Estimated by a model fitted to DFT

CoSi2 (111) [Fm-3m] on LuPd (111) [Pm-3m]; ML-predicted r²SCAN+rVV10; interfacial work of separation: 3.03 J/m²